These calculated values have been blurred a little, so none is exact.

Going by approximate PBE0, the binding energy (positive if they attract) (F_O(+1) + Si_In(+1) → F_O–Si_In(+2)) for the (Si_In–F_O) defect complex in bixbyite In2O3 (Ia-3) should be about 0.2 eV.
Approximate DFT-r2SCAN predicts the binding energy (positive if they attract) (Mg_Zn(0) + O_i(+1) → Mg_Zn–O_i(+1)) for the (O_i–Mg_Zn) defect complex in InGaZnO4 (P2/m, modeled as an ordered alloy) to be -0.5 eV.
The value we adopt for the approximate DFT-HSE06 binding energy (positive if they attract) (v_Ga(-3) + v_Sb(+1) → v_Ga–v_Sb(-2)) of the (V_Sb–V_Ga) defect complex in zinc-blende GaSb (remark: v_Sb can rearrange into a lower defect) is about 1.29 eV.
For a system consisting of the (V_O–Ca_Hf) defect complex in baddeleyite-type HfO2, the approximate DFT-HSE06 binding energy (positive if they attract) (Fermi level at the conduction band's bottom) is -0.45 eV.
The value we adopt for the approximate DFT-HSE06 binding energy (positive if they attract) (Fermi level at the valence band's top) of the (Y_Al–B_Al) defect complex in wurtzite AlN (P6_3mc) is about 0.56 eV.
[approximate DFT-HSE06] The binding energy (positive if they attract) (Fermi level at the valence band's top) for the (C_Si–B_Si) defect complex in α-quartz SiO2 (remark: the host may rearrange around B_Si–C_Si(+1)) is 0.65 eV.
System: the (O_As–C_As) defect complex in B3 AlAs; functional: approximate DFT-HSE06; binding energy (positive if they attract) (C_As(-1) + O_As(+1) → C_As–O_As(0)): about 0.7 eV.
The approximate DFT-HSE06 functional places the binding energy (positive if they attract) (Fermi level at the valence band's top) for the (V_C–Be_C) defect complex in cubic diamond (C) at 4.1 eV.
In the approximate DFT-HSE06 description of Si on Ga's site next to a vacancy of P in zinc-blende GaP (F-43m) (remark: Si_Ga–v_P can rearrange into a lower defect; v_P can rearrange into a lower defect), the binding energy (positive if they attract) (Fermi level at the valence band's top) is -0.05 eV.
Within approximate DFT-HSE06, the binding energy (positive if they attract) (Ga_As(+1) + Si_As(-1) + h⁺ → Ga_As–Si_As(+1)) for the (Si_As–Ga_As) defect complex in ZB GaAs comes to about 0.8 eV.
For the (V_Sn–Nb_Sn) defect complex in rutile SnO2 (remark: Nb_Sn–v_Sn can rearrange into a lower defect; v_Sn can rearrange into a lower defect), the binding energy (positive if they attract) (Nb_Sn(+1) + v_Sn(-3) → Nb_Sn–v_Sn(-2)) expected from approximate DFT-r2SCAN is about 2.99 eV.
System: the (V_Sc–Al_Sc) defect complex in C-type Sc2O3 (remark: the host may rearrange around Al_Sc–v_Sc(+2); the host may rearrange around v_Sc(+2); a lower state of v_Sc(+2) may be missing); functional: approximate DFT-HSE06; binding energy (positive if they attract) (Al_Sc(0) + v_Sc(+2) → Al_Sc–v_Sc(+2)): about 0.53 eV.
Evaluating the binding energy (positive if they attract) (Al_La(+1) + Sr_La(-1) → Al_La–Sr_La(0)) for the (Sr_La–Al_La) defect complex in hexagonal La2O3 with approximate DFT-HSE06 gives -0.03 eV.
Based on approximate DFT-r2SCAN, the binding energy (positive if they attract) (Hf_Y(-1) + Hf_Y(0) → Hf_Y–Hf_Y(-1)) for the (Hf_Y–Hf_Y) defect complex in cubic Y2O3 (Ia-3) is estimated at about 0.3 eV.
Applied to N on O's site next to a vacancy of O in HfO2 (Pca21) (remark: a level of N_O–v_O may be missing), approximate DFT-HSE06 gives the binding energy (positive if they attract) (N_O(-1) + v_O(+2) → N_O–v_O(+1)) as 1.3 eV.
The predicted binding energy (positive if they attract) (Re_W(+1) + v_W(-2) → Re_W–v_W(-1)) for the (V_W–Re_W) defect complex in tungstenite (WS2) (P6_3/mmc) (remark: the donor level of Re_W is probably too deep), using approximate DFT-HSE06, is 1.14 eV.
Using approximate DFT-HSE06, we find that the binding energy (positive if they attract) (Mg_Al(-1) + H_i(+1) → Mg_Al–H_i(0)) for the (H_i–Mg_Al) defect complex in theta-Al2O3 is 0.60 eV.
The approximate PBE0 functional places the binding energy (positive if they attract) (F_O(+1) + Mg_Al(-1) → F_O–Mg_Al(0)) for the (Mg_Al–F_O) defect complex in α-Al2O3 (R-3c) at about 0.82 eV.
